HfSiS(001) (P4/nmm) on W(110) (Im-3m)
functional: ML-r2SCAN+rVV10
remark: this method failed a lab check
interfacial work of separation: 2.11 J/m2

KNbO3/Ba0.5Sr0.5Sn0.25Ti0.75O3 heterojunction on Ba0.5Ca0.5TiO3(001)
functional: an ML model of a dielectric-dependent hybrid + spin-orbit coupling
remark: this method failed a lab check
electron barrier from KNbO3 into Ba0.5Sr0.5Sn0.25Ti0.75O3: 0.72 eV